crystal, symmetry, method, vibrational free energy at 100 K [meV per atom]
mercury aluminum copper sulfide (HgAlCu₄S₈), Cm, ML-r2SCAN meta-GGA, 35.3